# Neural-network predictions for real and hypothetical materials (not simulated directly)

ML-r2SCAN run on amorphous Ti54Ir38La8 oxide (remark: a learned potential made the glass) finished: zero-frequency dielectric constant = 23.7
ML-r2SCAN run on Ta2O5-WO3-GeO2 glass (29.9 mol% Ta2O5 and 18.2 mol% GeO2, balance WO3) (remark: a learned potential made the glass) finished: zero-frequency dielectric constant = 13.0
ML-r2SCAN run on amorphous Nb50Ti21Ta15Co14 oxide (remark: a learned potential made the glass) finished: zero-frequency dielectric constant = 23.0
ML-r2SCAN run on Bi2O3-ZrO2 glass (37.9 mol% Bi2O3, balance ZrO2) (remark: a learned potential made the glass) finished: zero-frequency dielectric constant = 25.4
ML-r2SCAN run on amorphous Ti68Hf22Bi10 oxide (remark: a learned potential made the glass) finished: zero-frequency dielectric constant = 28.1
ML-r2SCAN run on amorphous Ga50S32Te18 (remark: a learned potential made the glass) finished: zero-frequency dielectric constant = 14.0
ML-r2SCAN run on amorphous Ge32As19Se49 (remark: a learned potential made the glass) finished: zero-frequency dielectric constant = 12.8
ML-r2SCAN run on Si0.6B0.4OxNy glass (N/(N+O) = 0.18) (remark: a learned potential made the glass) finished: zero-frequency dielectric constant = 4.14
ML-r2SCAN run on As34Ge45Se4Te17 glass (remark: a learned potential made the glass) finished: zero-frequency dielectric constant = 23.8
ML-r2SCAN run on In62Si32Te6 glass (remark: a learned potential made the glass) finished: zero-frequency dielectric constant = 25.4
ML-r2SCAN run on Se82Sn18 glass (remark: a learned potential made the glass) finished: zero-frequency dielectric constant = 10.8
ML-r2SCAN run on Zr0.65Al0.35OxNy glass (N/(N+O) = 0.5) (remark: a learned potential made the glass) finished: zero-frequency dielectric constant = 22.7
ML-r2SCAN run on amorphous P84Ta16 oxide (remark: a learned potential made the glass) finished: zero-frequency dielectric constant = 7.03
ML-r2SCAN run on HfO2-TiO2-MgO glass (38 mol% TiO2 and 23 mol% MgO, balance HfO2) (remark: a learned potential made the glass) finished: zero-frequency dielectric constant = 20.6
ML-r2SCAN run on ZnO-Al2O3-SnO2 glass (28.7 mol% SnO2 and 14.9 mol% Al2O3, balance ZnO) (remark: a learned potential made the glass) finished: zero-frequency dielectric constant = 12.5
ML-r2SCAN run on Ta2O5-SiO2-TiO2 glass (29.9 mol% Ta2O5 and 22.1 mol% TiO2, balance SiO2) (remark: a learned potential made the glass) finished: zero-frequency dielectric constant = 11.4